Surrogate-model predictions

| formula | case | theory | migration barrier [eV] |
|---|---|---|---|
| monoclinic zirconia | diffusion of O-site C via O vacancies, q=+2 | surrogate r²SCAN | 2.24 |
| 4H-silicon carbide | interstitial Sr diffusion, q=+2 | estimated r²SCAN | 2.26 |
| zircon-type ZrSiO₄ | interstitial Fe diffusion, q=+1 | surrogate r²SCAN | 0.42 |
| zinc selenide (ZnSe) | interstitial As diffusion, q=+3 | estimated r²SCAN | 0.98 |